# Machine-learning estimates for real and hypothetical materials (not first-principles results)

[ML-r2SCAN] intermetallic Mg4GaAg3Bi4 (space group Amm2, No. 38): mean linear thermal expansion at 300 K = 21.0 ppm/K
[ML-r2SCAN, quasi-harmonic to first order] intermetallic Cu4ZnTi (space group F-43m, No. 216): mean linear thermal expansion at 300 K by r2SCAN = 14.2 10⁻⁶/K
[ML-r2SCAN, quasi-harmonic to first order] Na2PdCuAl4Ge2 (space group I4/mmm, No. 139): mean linear thermal expansion at 300 K by r2SCAN = 19.3 10⁻⁶/K
[ML-r2SCAN] Li4AsNb3O12 (space group R3, No. 146): mean linear thermal expansion at 300 K = 12.4 ppm/K
[ML-r2SCAN+rVV10, quasi-harmonic to first order] intermetallic PaCa (space group P-6m2, No. 187): mean linear thermal expansion at 300 K by r2SCAN = 11.8 10⁻⁶/K
[ML-r2SCAN, quasi-harmonic to first order] strontium platinum silver nitride (Sr2PtAgN) (space group P4/mmm, No. 123): mean linear thermal expansion at 300 K by r2SCAN = 13.5 10⁻⁶/K
[ML-r2SCAN, quasi-harmonic to first order] rubidium tantalum oxide (RbTa3O8) (space group P-42m, No. 111): mean linear thermal expansion at 300 K by r2SCAN = 5.1 10⁻⁶/K
[ML-r2SCAN, quasi-harmonic to first order] lithium silver fluoride (Li3Ag2F4) (space group P3m1, No. 156): mean linear thermal expansion at 300 K by r2SCAN = 23.2 10⁻⁶/K
[ML-r2SCAN] AgSi (space group Pnma): mean linear thermal expansion at 300 K = 16.3 ppm/K
[ML-r2SCAN, quasi-harmonic to first order] scandium magnesium carbide (Sc2MgC) (space group P4/nmm, No. 129): mean linear thermal expansion at 300 K by r2SCAN = 10.3 10⁻⁶/K
[ML-r2SCAN] scandium lanthanum nitride (Sc3LaN) (space group Pm-3m, No. 221): mean linear thermal expansion at 300 K = 8.6 ppm/K
[ML-r2SCAN, quasi-harmonic to first order] hafnium iron nickel phosphide (Hf4FeNiP2) (space group P4mm, No. 99): mean linear thermal expansion at 300 K by r2SCAN = 8.1 10⁻⁶/K
[ML-r2SCAN, quasi-harmonic to first order] TiNbNi2 (space group P-6m2): mean linear thermal expansion at 300 K by r2SCAN = 9.1 10⁻⁶/K
[ML-r2SCAN, quasi-harmonic to first order] hafnium cobalt boride (Hf7Co5B10) (space group P-3m1, No. 164): mean linear thermal expansion at 300 K by r2SCAN = 6.9 10⁻⁶/K
[ML-r2SCAN] MgNb3Ga3Cu2Mo7 (space group P1, No. 1): mean linear thermal expansion at 300 K = 7.6 ppm/K
[ML-r2SCAN, quasi-harmonic to first order] nickel titanium oxide (Ni2Ti3O8) (space group C2/m, No. 12): mean linear thermal expansion at 300 K by r2SCAN = 9.3 10⁻⁶/K